Values estimated by a neural network for real and hypothetical materials:

We ran ML-r2SCAN on Be8Sn7GeAs16 in I-4 and found that its shear modulus of elasticity is 47 GPa.
When Ga2IrTlBi2 in Amm2 is calculated with ML-r2SCAN+D4, the shear modulus of elasticity is 19 GPa.
When CoIrGe2 in Pmn2_1 is calculated with ML-r2SCAN, the shear modulus of elasticity is 79 GPa.
When Ta8Ti8O23 in Pm is calculated with ML-r2SCAN+U, the shear modulus of elasticity is 101 GPa.
When GaPSe3S in P1 is calculated with ML-r2SCAN+rVV10, the shear modulus of elasticity is 18 GPa.
When BaSrGa2Si2P4 in P-1 is calculated with ML-r2SCAN+rVV10, the shear modulus of elasticity is 35 GPa.
We ran ML-r2SCAN on ScTiAl2 in P2/m and found that its shear modulus of elasticity is 62 GPa.
We ran ML-PBEsol on GeRh3Zn2 in P2/m and found that its shear modulus of elasticity is 85 GPa.
When Th10Bi7 in P-31m is calculated with ML-r2SCAN, the shear modulus of elasticity is 30 GPa.
We ran ML-r2SCAN+U on Mg2CoP4O15 in P2/c and found that its shear modulus of elasticity is 37 GPa.
We ran ML-r2SCAN on ZnCd4Ga4Ag4Au3 in Pm-3m and found that its shear modulus of elasticity is 16 GPa.
When Mn3Ga2O8 in C2/m is calculated with ML-r2SCAN+U, the shear modulus of elasticity is 64 GPa.
When BaZn4Ga2 in Cmmm is calculated with ML-r2SCAN, the shear modulus of elasticity is 31 GPa.
When Ho(SeO3)Br in P2_1/c is calculated with ML-r2SCAN, the shear modulus of elasticity is 28 GPa.
When Mg2Cu15Sn6Ru5 in P1 is calculated with ML-r2SCAN, the shear modulus of elasticity is 46 GPa.
When Y2TaBiIr4O12 in C222_1 is calculated with ML-r2SCAN, the shear modulus of elasticity is 80 GPa.
When BiAuF6 in P4_12_12 is calculated with ML-r2SCAN+rVV10, the shear modulus of elasticity is 14 GPa.
When Al4Sb3P in P-43m is calculated with ML-r2SCAN+rVV10, the shear modulus of elasticity is 36 GPa.
When Zn6SiGeTeS7 in P-1 is calculated with ML-r2SCAN+rVV10, the shear modulus of elasticity is 26 GPa.
When TaV2S4 in Amm2 is calculated with ML-r2SCAN, the shear modulus of elasticity is 63 GPa.
When MnCo6In5 in Cmmm is calculated with ML-r2SCAN, the shear modulus of elasticity is 64 GPa.
We ran ML-r2SCAN on KGaHfS3 in Cmcm and found that its shear modulus of elasticity is 22 GPa.
When RuO(SO4) in C2/c is calculated with ML-r2SCAN, the shear modulus of elasticity is 63 GPa.
When Hf3Zr4Ti6Si2SnO24 in P3m1 is calculated with ML-r2SCAN, the shear modulus of elasticity is 69 GPa.
We ran ML-r2SCAN+rVV10 on K2Sn2S3 in I2_13 and found that its shear modulus of elasticity is 8 GPa.
When potassium metasilicate in Cmcm is calculated with ML-r2SCAN, the shear modulus of elasticity is 27 GPa.
We ran ML-r2SCAN+D4 on In4Ge2Cl3F in C2/c and found that its shear modulus of elasticity is 10 GPa.
We ran ML-r2SCAN+rVV10 on LiAg3Sb2Se6 in P3m1 and found that its shear modulus of elasticity is 13 GPa.
We ran ML-r2SCAN on Tb2SeO in R-3m and found that its shear modulus of elasticity is 58 GPa.
When BeZn6CdS8 in C2/c is calculated with ML-r2SCAN, the shear modulus of elasticity is 34 GPa.
We ran ML-r2SCAN on CaRh6Zn5 in Cmmm and found that its shear modulus of elasticity is 67 GPa.
When LiYW2O8 in P2/c is calculated with ML-r2SCAN, the shear modulus of elasticity is 36 GPa.